Estimates, from a fitted model

# ML-estimated E_g [electronvolts]; ML-estimated point of fusion [K]; ML-estimated atomic volume [Å³/atom]
Ba$_{2}$Lu$_{2}$ZnSe$_{2}$S$_{4}$ = 2.75 1707 25.5
Ta$_{2}$Zn$_{2}$SiO$_{9}$ = 4.52 1677 11.98
Pd0.8Pt0.2S2 = 0.66 1075 18.52
Sn$_{0.78}$Cd$_{0.22}$O$_{2}$ = 3.42 1808 11.96
Cr$_{0.02}$Pd$_{0.98}$Cl$_{4}$O = 1.49 385 23.6
CsInBr$_{4}$ = 3.91 682 38.6
BaO4Rh2 [Fd-3m] = 1.73 1748 13.63
Ba$_{2}$V$_{2}$S$_{7}$ = 1.18 1298 23.9